SrAgSbTe3 (P2_1/m) | ML-HSE06+D3 | ΔHf: -0.7 eV per atom